## Li2B3O4N (#119)
ML-r²SCAN results
formation energy: -2.24 eV/atom

## Ca2Pd2Ag (C2/c)
ML-r²SCAN results
formation energy: -0.58 eV/atom

## RbInBP2O8(OH) (#14)
ML-r²SCAN results
formation energy: -2.30 eV/atom

## YRu12Se8O8 (#166)
ML-r²SCAN results
formation energy: -0.83 eV/atom